Approximate values from a learned model for materials that may not exist (not calculations).

[ML-DFT (r2SCAN)] rhombohedral radium neodymium niobium oxide Ra2NdNbO6 (R-3, No. 148): mh* (ab plane) = 3.1 m_e
[ML-r2SCAN+U] BNbVO6 (P42nm): mh* (ab plane) = 8 m_e
[ML-r2SCAN+U] rhombohedral Cs2NaGe3F12 (R-3m, No. 166): mh* (ab plane) = 4 m_e
[ML-r2SCAN+rVV10] KNaLi4Bi2Cl12 (P-3m1): mh* (ab plane) = 4 m_e
[ML-DFT (r2SCAN)] tetragonal francium bismuth fluoride Fr3BiF8 (I4/mmm, No. 139): mh* (ab plane) = 6 m_e
[ML-r2SCAN+rVV10] tetragonal strontium bismuth selenide Sr4Bi2Se (I-42d, No. 122): mh* (ab plane) = 0.4 m_e
[ML-r2SCAN+rVV10] hexagonal lanthanum magnesium aluminum telluride La3MgAlTe7 (P63, No. 173): mh* (ab plane) = 0.9 m_e
[ML-r2SCAN+U] tetragonal scandium chromium tantalum oxide ScCrTaO6 (P42nm, No. 102): mh* (ab plane) = 2.1 m_e
[ML-DFT (r2SCAN)] rhombohedral Mg6Cr2N6H (R-3, No. 148): mh* (ab plane) = 5 m_e
[ML-DFT (r2SCAN)] Sr2NdGaO5 (I4/mcm): mh* (ab plane) = 2.0 m_e
[ML-r2SCAN+rVV10] CsKSnBr6 (R3m): mh* (ab plane) = 4 m_e
[ML-r2SCAN+rVV10] tetragonal Fr3HF2 (I4/mmm, No. 139): mh* (ab plane) = 1.1 m_e